Estimated by a model fitted to DFT

surrogate r2SCAN+rVV10 run on BaMoO₄(001) (I4₁/a) covered by InGaO₃(0001) (P6₃/mmc) finished: W_sep = 0.54 J/m²
surrogate r2SCAN+rVV10 run on Pbam Y4C5(010) on R3m MoS2(0001) (remark: this method failed a lab check: work of separation) finished: W_sep = 1.12 J/m²
surrogate r2SCAN+rVV10 run on Cu₃Au(111) (Pm-3m) covered by Ni₂In₃(10-10) (P-3m1) finished: W_sep = 2.61 J/m²
surrogate r2SCAN+rVV10 run on InP(100) (F-43m) covered by YbIn(100) (Pm-3m) (remark: this method failed a lab check: work of separation) finished: W_sep = 2.38 J/m²
surrogate r2SCAN+rVV10 run on CaO(100) (Fm-3m) covered by YbSi₂(11-20) (P6/mmm) (remark: this method failed a lab check: work of separation) finished: W_sep = 0.83 J/m²
surrogate r2SCAN+rVV10 run on BaH₂(100) (Pnma) covered by Cu₃Sn(001) (Pmmn) (remark: this method failed a lab check: work of separation) finished: W_sep = 1 J/m²
surrogate r2SCAN+rVV10 run on Zn₃Mo₂O₉(001) (P2₁/m) covered by Ge(111) (Fd-3m) finished: W_sep = 1.14 J/m²
surrogate r2SCAN+rVV10 run on ZrPtGe(001) (Pnma) covered by LaMg(100) (Pm-3m) finished: W_sep = 3.48 J/m²
surrogate r2SCAN+rVV10 run on ThNi₂(10-10) (P6/mmm) covered by LaCuO₃(11-20) (R-3c) finished: W_sep = 5.89 J/m²
surrogate r2SCAN+rVV10 run on P63/mmc Hf2S(10-12) on P-3m1 ZrSe2(0001) (remark: this method failed a lab check: work of separation) finished: W_sep = 1.95 J/m²
surrogate r2SCAN+rVV10 run on Ir(001)/W₂C(101) interface (remark: this method has passed no lab check, and failed one on pairs that react) finished: W_sep = 5.38 J/m²
surrogate r2SCAN+rVV10 run on AgAlTe₂(110) (I-42d) covered by CdSe(110) (F-43m) finished: W_sep = 0.89 J/m²